Formula  Symmetry  Functional  Result
cubic Cu1 Mg4 Zr1  F-43m, #216  ML-r²SCAN  hydrostatic bulk modulus 62 GPa
monoclinic O5 Ru1 W1  C2/c, #15  ML-r²SCAN+U  largest atomic moment 0.9 μB